Estimates, from a fitted model

For each compound: ML-estimated transverse sound velocity [km/s]; ML-estimated atomic volume [Å³]
BaO₇S₂ is 1.97 14.96
Zn0.296Co0.444Fe0.18Mg0.08Al1.99O4 [Fd-3m] is 4.73 9.53
SrH₂O₂ is 2.54 11.96
Fe₁.₁Ru₀.₁₅SbV₀.₈₅ is 2.58 15.86
ScB₁.₂₇Al₀.₇ is 5.8 12.84
Ba2MnO3FeP is 2.81 17.38
Hf₂Al₀.₈₅In₀.₁₅N is 3.10 15.64
scandium(III) selenide is 2.71 23.9
VSiSe₃ is 2.17 21.7
GaGe2Rh3 is 2.78 14.86
LuCo0.03Ni0.97Si is 2.83 16.09
Tb₃Fe₂C₆ is 3.27 13.00
ErSi₃ is 3.15 17.14
Hf₃AlAu₄ is 1.72 18.13
SeBiCdS is 1.64 25.4
Ag₂Se₀.₀₂O₀.₉₈ is 1.01 17.46
BRu3 is 3.22 11.75
Eu₂CdSb₂ is 1.89 31.0
PdPb is 1.41 20.9
NSi₁.₈Ge₀.₂ is 5.3 13.77
Cr0.06Re0.94 [P63/mmc] is 2.83 14.56
Ca₅Ge₂P₆ is 3.38 22.9
CaH4WO6 is 2.30 10.67
GaAsS₃ is 2.09 23.3